Values estimated by a neural network for materials that may not exist (not simulated directly):

crystal; symmetry; case; theory; remark; result
CsBaCaH₃S; I4mm; -; ML-r2SCAN; -; E_f -1.02 eV/atom
AlF₃(10-14)/CdSnP₂(100) heterointerface; -; -; ML-r2SCAN+rVV10 with HSE06 band edges; -; valence band offset Ev(AlF₃) − Ev(CdSnP₂) -6.53 eV
Cd2ZnSe2S; Cmc21; In on Zn's site, in the growth that favours it most; ML-r2SCAN+rVV10 with HSE06 band edges; further charges may be stable; formation energy (EF = Eg/2) -0.38 eV
SrLi7Mn9As8P; P4/nmm; at 300 K; ML-r2SCAN; -; lattice contribution to thermal conductivity in the isotopically pure limit 4.8 W/(m·K)
Hf2Mn7Cr2GaIr24; R3; (10-17) surface; ML-r2SCAN; -; surface energy γ 2.51 J m-2
EuZnSn₃; I4mm; (100)-oriented surface; ML-r2SCAN+rVV10; -; workfunction 3.93 eV
HfRu₄Sn₃; I4/mmm; -; ML-r2SCAN; -; estimated band gap 0.00 eV
Ba4Ca4Th8Te3O21; Pca21; O vacancy; ML-r2SCAN with HSE06 band edges; further charges may be stable; (0/1+) thermodynamic transition level above the valence band edge 2.00 eV
TlLi3PbO4; P-1; (114) surface, from the bulk band edges; ML-r2SCAN; -; E_vac − E_VBM 4.89 eV
C2/m Ni3Sn4(001) on I4/mcm AgAuF4(100); -; -; ML-r2SCAN+rVV10 with HSE06 band edges; this method failed a lab check; Schottky barrier to the conduction band 0.99 eV
Pd in W at 500 K; -; -; ML-r2SCAN; -; grain-boundary segregation free energy ΔG_seg -1.52 eV
β-Ga₂O₃/β-(Al₀.₇₅Ga₀.₂₅)₂O₃ heterostructure on a (−201) β-Ga₂O₃ substrate; -; -; an ML model of a dielectric-dependent hybrid with spin–orbit coupling; this method failed a lab check; valence band offset Ev(β-Ga₂O₃) − Ev(β-Al₁.₅Ga₀.₅O₃) 0.36 eV
cubic LaAlO₃(110)/NaMgAs(101) heterointerface; -; -; ML-r2SCAN+rVV10 with HSE06 band edges; -; valence band offset Ev(LaAlO₃) − Ev(NaMgAs) -3.46 eV
MgTi4GaN2; P-6m2; (11-22) surface; ML-r2SCAN; -; workfunction 3.72 eV
Sr₅Ti₂N₆; P-1; (100)-oriented surface, from the bulk band edges; ML-HSE06; -; E_vac − E_VBM 2.46 eV
Zr₃Pd₁₂Al; P4/mmm; -; ML-r2SCAN; -; ħω_p 2.68 eV